Calculated results with some random noise added

Compound; Space group; System; Functional; Remark; Result
wurtzite AlN; -; O replacing a N atom paired with the N vacancy; approximate HSE06; -; binding energy associated with O_N(0) + v_N(-1) → O_N–v_N(-1) 1.77 eV
alpha-quartz SiO2; -; Ge_Si-F_i complex; approximate HSE06; "Ge_Si–F_i can rearrange into a lower defect; F_i can rearrange into a lower defect"; binding energy of the pair in charge state -1 0.47 eV
θ-Al2O3; C2/m; Ga on the Al sublattice adjacent to the Mg-on-Al substitution; approximate HSE06; -; equilibrium binding energy at the conduction band's bottom 0.22 eV
monoclinic HfO2; -; nearest-neighbor pair of a F atom at an interstitial site and Si substituting for Hf; approximate HSE06; "Si_Hf–F_i can rearrange into a lower defect; F_i can rearrange into a lower defect"; association energy for Si_Hf(0) + F_i(-1) → Si_Hf–F_i(-1) 1.3 eV
Hf0.5Zr0.5O2 in hafnia's polar orthorhombic form, with Hf and Zr in alternate (001) planes; -; nearest-neighbour configuration of the C-on-O substitution and a single W atom replacing Hf; approximate HSE06; "the host may rearrange around C_O–W_Hf(+8); C_O–W_Hf(+8) may not be converged; the host may rearrange around C_O(+6); C_O(+6) may not be converged"; complex binding energy with E_F at the host's own trapped hole's level -1.2 eV
beta-Ga2O3; -; Mg_Ga-Zn_Ga complex; approximate HSE06; -; neutral-state association energy 0.44 eV
4H-SiC; -; C interstitial beside Al substituting for Si; approximate HSE06; -; energy gain upon Al_Si(-1) + C_i(+1) → Al_Si–C_i(0) 0.25 eV
diamond cubic Si; Fd-3m; Pt on Si's site next to Sb on Si's site; approximate HSE06; -; pair binding energy at total charge -1 0.18 eV
wurtzite GaN; -; extra F atom between lattice sites with a single S atom replacing N as its nearest neighbour; approximate HSE06; F_i can rearrange into a lower defect; pair binding energy at total charge 0 0.34 eV
monoclinic ZrO2; P21/c; Hf on the Zr sublattice in the first coordination shell of C at a site normally held by O; approximate HSE06; -; stabilization energy of the pair in C_O(+3) + Hf_Zr(0) → C_O–Hf_Zr(+3) 0.2 eV